Rough figures, taken from calculations and perturbed at random

{"formula": "GaN", "sg": "P63mc", "case": "As migration by the interstitial mechanism, wurtzite, charge -1", "xc": "approximate HSE06", "remark": "In r2SCAN a form with the displaced host atom further from the guest, or the host further rearranged, lies up to 0.3 eV below the lowest compact form", "migration barrier in the (0 0 1) plane [eV]": 1.6}
{"formula": "monoclinic HfO2", "case": "La_{Hf}–Lu_{Hf} complex", "xc": "approximate HSE06", "remark": "the host may rearrange around La_Hf–Lu_Hf(0)", "pairing energy (energy released on pairing) for (La_{Hf}–Lu_{Hf})^0 from La_{Hf}^0 + Lu_{Hf}^0 [eV]": 1.05}
{"formula": "ZnO", "case": "F_{O}–V_{Zn} complex", "xc": "approximate HSE06", "pairing energy (energy released on pairing) for EF at the VBM [eV]": 0.32}
{"formula": "AlN", "case": "C_{N}–Li_{Al} complex", "xc": "approximate HSE06", "remark": "C_N–Li_Al can rearrange into a lower defect", "pairing energy (energy released on pairing) for (C_{N}–Li_{Al})^2- from C_{N}^1- + Li_{Al}^1- [eV]": 0.48}
{"formula": "rutile SnO2", "case": "F_{O}–N_{O} complex", "xc": "approximate HSE06", "remark": "F_O–N_O(+5) may not be converged; the host may rearrange around F_O–N_O(+5)", "(1+/5+) thermodynamic transition level above the valence band edge [eV]": 0.71}
{"formula": "CaF2", "sg": "Fm-3m", "case": "Na on Ca's site next to interstitial F", "xc": "approximate HSE06", "(2-/1-) thermodynamic transition level above the valence band edge [eV]": 2.33}
{"formula": "Si", "case": "Ga_{Si}–Cr_{i} complex", "xc": "approximate HSE06", "pairing energy (energy released on pairing) for (Ga_{Si}–Cr_{i})^1+ from Ga_{Si}^1- + Cr_{i}^1+ + h⁺ [eV]": 0.63}
{"formula": "2H-MoS2", "sg": "P63/mmc", "case": "F on S's site next to P on S's site", "xc": "approximate HSE06", "pairing energy (energy released on pairing) for (F_{S}–P_{S})^1- from F_{S}^0 + P_{S}^1- [eV]": -0.21}
{"formula": "bulk 2H-WSe2", "case": "Au diffusing interstitially, charge state +1", "xc": "approximate HSE06", "remark": "r2SCAN's barrier changed by -0.12 eV from the smaller supercell to the larger, so it may not be converged in the cell's size", "migration barrier in the (0 0 1) plane [eV]": 0.08}
{"formula": "monoclinic ZrO2", "sg": "P2_1/c", "case": "Cl_{O}–V_{O} complex", "xc": "approximate HSE06", "pairing energy (energy released on pairing) for (Cl_{O}–V_{O})^2- from Cl_{O}^1- + V_{O}^1- [eV]": 0.05}
{"formula": "corundum (Al2O3)", "case": "C_{Al}–Ga_{Al} complex", "xc": "approximate HSE06", "pairing energy (energy released on pairing) for (C_{Al}–Ga_{Al})^2+ from C_{Al}^2+ + Ga_{Al}^0 [eV]": 0.26}
{"formula": "bixbyite Sc2O3", "case": "F_{O}–Zr_{Sc} complex", "xc": "approximate HSE06", "pairing energy (energy released on pairing) for (F_{O}–Zr_{Sc})^2+ from F_{O}^1+ + Zr_{Sc}^1+ [eV]": -0.29}
{"formula": "4H-SiC", "case": "As_{Si}–V_{Si} complex", "xc": "approximate HSE06", "remark": "As_Si–v_Si(0) can rearrange into a lower defect; As_Si–v_Si can rearrange into a lower defect; v_Si can rearrange into a lower defect", "pairing energy (energy released on pairing) for (As_{Si}–V_{Si})^0 from As_{Si}^1+ + V_{Si}^1- [eV]": 0.53}
{"formula": "β-Si3N4", "sg": "P63/m", "case": "C on Si's site next to a vacancy of Si", "xc": "approximate HSE06", "remark": "C_Si–v_Si can rearrange into a lower defect; v_Si can rearrange into a lower defect", "pairing energy (energy released on pairing) for (C_{Si}–V_{Si})^0 from C_{Si}^0 + V_{Si}^0 [eV]": 2.41}
{"formula": "hexagonal La2O3", "sg": "P-3m1", "case": "V_{O}–V_{O} complex", "xc": "approximate HSE06", "remark": "v_O–v_O(+4) may not be converged", "(3+/4+) thermodynamic transition level above the valence band edge [eV]": 3.22}
{"formula": "zinc-blende SiGe", "case": "B_{Si}–V_{Si} complex, ordered alloy structure", "xc": "approximate HSE06", "remark": "B_Si–v_Si can rearrange into a lower defect; B_Si(-1) can rearrange into a lower defect", "pairing energy (energy released on pairing) for (B_{Si}–V_{Si})^1- from B_{Si}^1- + V_{Si}^0 [eV]": 0.8}
{"formula": "anatase TiO2", "case": "V_{O}–V_{O} complex", "xc": "approximate HSE06", "remark": "the host may rearrange around v_O–v_O(+3); at or just beyond a band edge in HSE06", "(3+/4+) thermodynamic transition level above the valence band edge [eV]": 3.64}
{"formula": "β-Ga2O3", "case": "N diffusing interstitially, charge state +3", "xc": "approximate r2SCAN", "migration barrier along [0 1 0] [eV]": 0.91}
{"formula": "bixbyite In2O3", "case": "migration of the Be_{In}–V_{In} pair, charge state -4", "xc": "approximate r2SCAN", "remark": "The guest and the vacancy have formal charges of one sign, so they may repel, and be kept together only by the definition", "migration barrier in all three dimensions [eV]": 2.04}
{"formula": "2H-WS2", "sg": "P63/mmc", "case": "N on S's site next to N on S's site", "xc": "approximate HSE06", "remark": "N_S–N_S(-1) has its parts in two layers; N_S–N_S(-2) has its parts in two layers", "(2-/1-) thermodynamic transition level above the valence band edge [eV]": -0.15}
{"formula": "AlAs", "case": "migration of the Fe_{Al}–V_{Al} pair, charge state -3, unpaired electrons: 5", "xc": "approximate HSE06", "migration barrier in all three dimensions [eV]": 1.81}
{"formula": "tetragonal SnO", "case": "vanadium diffusing interstitially, charge state +3", "xc": "approximate r2SCAN", "remark": "The search reached its limit of time before it had tried every likely hop, so a lower path is likelier than usual; r2SCAN's barrier changed by +0.93 eV from the smaller supercell to the larger, so it may not be converged in the cell's size; The lowest form's or the saddle's largest moves, in the smaller cell and then in HSE06, add up to over 0.8 Å, so HSE06's value is less sure", "migration barrier in the (0 0 1) plane [eV]": 1.94}
{"formula": "ZnGaInO4", "sg": "P2/m", "case": "N_{O}, ordered alloy structure", "xc": "approximate HSE06", "(1-/0) thermodynamic transition level above the valence band edge [eV]": 1.75}
{"formula": "MgO", "case": "B_{Mg}–Ti_{Mg} complex", "xc": "approximate HSE06", "remark": "B_Mg–Ti_Mg can rearrange into a lower defect", "pairing energy (energy released on pairing) for EF at midgap [eV]": 0.2}
{"formula": "ZrHfO4", "sg": "Pc", "case": "Ga_{Hf}–Mg_{Hf} complex, ordered alloy structure", "xc": "approximate HSE06", "remark": "the host may rearrange around Ga_Hf–Mg_Hf(-1); the host may rearrange around Mg_Hf(0)", "pairing energy (energy released on pairing) for (Ga_{Hf}–Mg_{Hf})^1- from Ga_{Hf}^1- + Mg_{Hf}^0 [eV]": 0.43}
{"formula": "wurtzite BeO", "sg": "P6_3mc", "case": "V_{Be}–V_{Be} complex", "xc": "approximate HSE06", "remark": "v_Be–v_Be(-3) may not be converged; v_Be–v_Be can rearrange into a lower defect", "(3-/2-) thermodynamic transition level above the valence band edge [eV]": 2.41}